Learned estimates of DFT results

Calculations on PdHfO4 in I41md with ML-r2SCAN yield an effective hole mass of 2.37 m_e. Calculations on the Al0.3125In0.6875P/Cd0.875Zn0.125Se heterojunction on In0.375Al0.625As(001) with ML-HSE06 + spin-orbit coupling (remark: this method failed a lab check) yield a CBM of Zn0.125Cd0.875Se relative to In0.6875Al0.3125P of -0.79 eV. Calculations on Cu2ZnSeS4 in I-42m with ML-r2SCAN yield an effective hole mass of 0.93 m_e. Calculations on a (101) slab of FePd12Pt3 in P4/mmm with ML-RPBE yield a RPBE-calculated hydrogen adsorption energy ΔE_H* of -0.43 eV.